ML-r2SCAN+rVV10 gives C24H27Dy3O8SeCd (P1) an electron band mass of 5.8 m_0.
ML-r2SCAN+rVV10 with HSE06 band edges gives Al(111) on LiTaO3(10−10) (lithium niobate structure) a φ_Bn of 0.71 eV.
ML-r²SCAN predicts that Y3MgTi2Mn6B8 (Cmmm) has a bulk modulus B_0 of 118 GPa.
ML-r2SCAN+rVV10 with HSE06 band edges gives Si(Ge) in rhombohedral Ge4Te3Se (#160) (in the growth that favours it most) (remark: further charges may be stable) an E_form (E_F at midgap) of 0.37 eV.
ML-r2SCAN+rVV10 with HSE06 band edges predicts that the calcium zirconate (001)–titanium aluminide (101) interface has a φ_Bn of 1.02 eV.
ML-r²SCAN predicts that rhombohedral Mg2AlSbO6 (#148) (remark: without LO-TO splitting) has a maximum zone-center phonon frequency (no LO-TO splitting) of 754 cm⁻¹.
ML-r2SCAN+rVV10 predicts that the (11-1) surface of C6H5Cl2NO (P21/c) has an ionization potential of 5.79 eV.
ML-r2SCAN with HSE06 band edges predicts that F(O) in spinel Mg2GeO4 (remark: further charges may be stable) has an acceptor level (0/1-) above E_v of 4.56 eV.
ML-r²SCAN predicts that the (001) surface of SrLaAl3O7 (P-1) has an E_surf of 1.16 J m-2.
ML-r2SCAN+rVV10 gives SnSe (Cmcm) an electron band mass of 0.176 m_0.
ML-r²SCAN predicts that a neutral N vacancy in Li2MgHf2N4 (P63/mmc) (N-rich) has an energy of formation of 4.11 eV.
ML-r²SCAN predicts that tetragonal TaCuZn2 (#123) has an estimated electronic band gap of 0.00 eV.
ML-r²SCAN predicts that the Mo(Sb) alloy at 700 K has a Gibbs energy of GB segregation of -1.11 eV.
ML-r²SCAN predicts that RuB2 on InAlP2(110) has an areal energy density of the interface of 1.33 J m-2.
ML-HSEsol predicts that monoclinic Be4Zn2Ge6Sb3P9 (#15) has a low-frequency dielectric constant of 12.2.
ML-HSE06 predicts that hexagonal FeAlO3(0001) (#194) (from the bulk band edges) has an ionization potential of 8.18 eV.
ML-r²SCAN predicts that Ca2Hf4Cu2Se2S9 (C2/m) has an electron band mass of 0.60 m_0.
ML-r2SCAN with HSE06's shift predicts that amorphous Ta81Si11W8 oxide (remark: a learned potential made the glass; this method failed a lab check) has an estimated optical gap E_opt from Tauc extrapolation of 4.50 eV.
ML-HSE06 gives amorphous Sr68Si32 oxide (remark: a learned potential made the glass) an estimated band gap (tail states included) of 4.75 eV.
ML-r2SCAN+rVV10 predicts that the tantalum hemicarbide (0001)–iridium(001) interface (remark: this method failed a lab check) has a work of separation W_sep of 6.59 J m-2.
ML-r2SCAN+U and HSE06 predicts that monoclinic C10H24N2O2 (#4) has a high-frequency dielectric constant ε_∞ of 2.34.
ML-r2SCAN+rVV10 with HSE06 band edges gives the magnesium gallate (001)–cerium(111) interface a φ_Bn of 0.52 eV.
ML-r²SCAN gives the (211) surface of La2Cu4Zn3Ga (P-4m2) a WF of 3.55 eV.
ML-HSE06 gives Sm on Pb's site in Li8PbO6 (R-3) (remark: further charges may be stable; 4f levels left out) a donor level (1+/0) above E_v of 0.41 eV.
ML-r2SCAN on a learned potential's paths predicts that O vacancy migration in orthorhombic CuTa2O6 (#44) (ion charge: 2, path: the easiest) has a migration energy ΔE_m of 0.87 eV.
ML-r2SCAN+rVV10 predicts that strontium dissolved at low concentration in hexagonal C (#194) has a ΔH_sol (elemental solute reference) of 7.49 eV.
ML-RPBE predicts that monoclinic SrCaY2S4(100) (#10) has an E_ad of H using RPBE of 0.03 eV.
ML-r2SCAN+rVV10 with HSE06 band edges gives an orthorhombic zinc monoantimonide (010)/sulvanite-type copper tantalum telluride (110) junction a valence band offset E_v(ZnSb) − E_v(Cu3TaTe4) of 0.56 eV.
ML-r²SCAN gives an amorphous SiO2/HfO2 stack with an oxide layer whose cations are 75% thorium and 25% polonium (remark: a learned potential made the glass; this method failed a lab check; the HfO2 is largely crystalline) a Vth change of -0.713 V.
ML-r2SCAN+rVV10 predicts that rhombohedral MgGa2Te2S2 (#166) has a modulus of elasticity in shear of 19.5 GPa.
ML-RPBE gives orthorhombic Sc2SnS4(010) (#63) an E_ad of H using RPBE of 0.87 eV.
ML-r²SCAN gives orthorhombic Li7Ag7H10O2 (#63) an electron band mass of 0.46 m_0.